Task: estimate the ML-r2SCAN and r2SCAN+rVV10 result for Cd<sub>3</sub>Ag<sub>8</sub>HgGe<sub>4</sub>Te<sub>16</sub> (space group P2/m).
Answer: static permittivity 15.2

Task: estimate the ML-r2SCANh result for CdSi<sub>4</sub>Ag<sub>8</sub>Sn<sub>2</sub>S<sub>15</sub> (space group P31c).
Answer: static permittivity 12.3